This document contains no calculations or measurements, only machine-learned estimates of what each named method would give. Some random noise has been added.

With the ML-predicted DFT (r2SCAN) functional, the segregation energy (energy change on moving the dopant from inside the semiconductor to its most stable interface site) for the F interstitial placed at the a-Sc0.9Hf0.1O1.55-on-Si (001) interface (remark: an idealized interface; a learned potential made the glass) works out to -2.07 eV.
Going by ML-predicted DFT (r2SCAN), the segregation energy (minimum dopant energy over interface sites minus its energy within the semiconductor) for one O atom in an interstitial position at the buried interface of Pt (fcc)-covered Ge (110) (remark: an idealized interface) should be -0.4 eV.
The ML-predicted DFT (r2SCAN) segregation energy (final minus initial energy as the dopant leaves the semiconductor interior for the best interface site) for the Mg_Si substitutional defect at the interface of a-B0.9Hf0.1O1.55 on Si (001) (remark: an idealized interface; a learned potential made the glass) is -0.9 eV.
For reference, the ML-predicted DFT (r2SCAN) best-site segregation energy (interface minus semiconductor interior) for substitutional Ga on the Ge site at the buried interface of TiIr-covered Ge (001) (remark: an idealized interface) is -0.9 eV.
With ML-predicted DFT (r2SCAN), the interfacial dopant segregation energy for Cr at an interstitial site at the Si (110) face beneath a layer of Hf2Ga3 (relaxed from COD 1522706) (remark: an idealized interface) is -3.22 eV.
With the ML-predicted DFT (r2SCAN) functional, the energy of segregation (dopant at the optimal interface site minus dopant in the semiconductor) for an interface between a-Ba0.8La0.2O1.1 and Si (001) containing B on a host lattice site (remark: an idealized interface; a learned potential made the glass) works out to about -0.50 eV.
The predicted interfacial segregation energy (energy at the preferred interface site, taking the semiconductor interior as zero) for an interface between V3Si and Ge (001) containing C on the Ge sublattice (remark: an idealized interface), using ML-predicted DFT (r2SCAN), is -2.0 eV.
Result for one Al atom in place of a host Si atom at the interface between CoSi (FeSi type) and Si (111) (remark: an idealized interface), ML-predicted DFT (r2SCAN) level, best-site segregation energy: -1.5 eV.
